Machine-learning estimates, not calculations

Within estimated r²SCAN+rVV10, the hexagonal Hf(0001)/B2 TbMg(110) interface is found to have a work of separation W_sep of 2.48 J/m2. Within estimated r²SCAN+rVV10, the orthorhombic YGe(001)/hexagonal Pd2Si(11-21) interface is found to have a work of separation W_sep of 2.36 J/m2. Within estimated r²SCAN+rVV10, the rutile IrO2(101)/cubic AcH2(110) interface is found to have a work of separation W_sep of 2.52 J/m2. P6/mmm SrPd5(10-10) on P63mc PbI2(0001) [4H polytype] was studied in estimated r²SCAN+rVV10 (remark: this method failed a lab check: work of separation), where its work of separation W_sep equals 0.8 J/m2. the hexagonal MnBi(10-10)/FeB-type ZrGe(010) interface was studied in estimated r²SCAN+rVV10, where its work of separation W_sep equals 1.55 J/m2. the rhombohedral Sb(01-15)/monoclinic Nb2O5(001) interface was studied in estimated r²SCAN+rVV10 (remark: this method failed a lab check: work of separation), where its work of separation W_sep equals 0.31 J/m2. P4/mmm TaRu(110) on I41/a BaMoO4(101) was studied in estimated r²SCAN+rVV10 (remark: this method failed a lab check: work of separation), where its work of separation W_sep equals 1.35 J/m2. the hexagonal TiSe(10-10)/bcc Nb(100) interface was studied in estimated r²SCAN+rVV10, where its work of separation W_sep equals 2.78 J/m2. Within estimated r²SCAN+rVV10, the orthorhombic BiTi8O7(010)/hexagonal BaAg5(10-10) interface is found to have a work of separation W_sep of 1.39 J/m2. Within estimated r²SCAN+rVV10, the tetragonal LiOH(001)/hexagonal CdS(11-20) interface is found to have a work of separation W_sep of 0.25 J/m2. Within estimated r²SCAN+rVV10, the cubic ZrRu(100)/tetragonal Co2B(101) interface is found to have a work of separation W_sep of 4.99 J/m2. Within estimated r²SCAN+rVV10, the YB-terminated YB2(11−21)/TiN(001) interface (remark: this method has passed no lab check, and failed one on pairs that react) is found to have a work of separation W_sep of 1.67 J/m2. Within estimated r²SCAN+rVV10, Fm-3m Cu(100) on R-3c NdAlO3(01-12) (remark: this method failed a lab check: work of separation) is found to have a work of separation W_sep of 1.09 J/m2. the hexagonal Be(0001)/tetragonal NiF2(100) interface was studied in estimated r²SCAN+rVV10 (remark: this method failed a lab check: work of separation), where its work of separation W_sep equals 0.66 J/m2. P4/nmm SnO(001) on C2/c SrAl4O7(110) was studied in estimated r²SCAN+rVV10, where its work of separation W_sep equals 0.56 J/m2. Im-3m Ta(100) on Im-3m Na(100) was studied in estimated r²SCAN+rVV10, where its work of separation W_sep equals 1.06 J/m2. the oP10-CrB4(001)/cubic Cu3Au(111) interface was studied in estimated r²SCAN+rVV10, where its work of separation W_sep equals 3.69 J/m2. Within estimated r²SCAN+rVV10, the orthorhombic YGe3(010)/cubic Ca3SnO(110) interface (remark: this method failed a lab check: work of separation) is found to have a work of separation W_sep of 1.32 J/m2. Within estimated r²SCAN+rVV10, the hexagonal YCu5(10-10)/tetragonal HfSiS(001) interface is found to have a work of separation W_sep of 1.55 J/m2. Within estimated r²SCAN+rVV10, the tetragonal AlInAs2(112) [zincblende (110)]/tetragonal Cu2ZnSiTe4(110) interface is found to have a work of separation W_sep of 0.77 J/m2. the orthorhombic Co2Si(001)/orthorhombic Ca2Si(100) interface was studied in estimated r²SCAN+rVV10 (remark: this method failed a lab check: work of separation), where its work of separation W_sep equals 1.63 J/m2. Within estimated r²SCAN+rVV10, the pyrochlore La2Zr2O7(110)/orthorhombic CaTiO3(001) interface is found to have a work of separation W_sep of 1 J/m2. the cubic LaCd(110)/hexagonal CuScO2(10-10) interface was studied in estimated r²SCAN+rVV10 (remark: this method failed a lab check: work of separation), where its work of separation W_sep equals 1.48 J/m2. Pm-3m SrHg(100) on Fdd2 Y3Ge5(011) was studied in estimated r²SCAN+rVV10, where its work of separation W_sep equals 1.95 J/m2.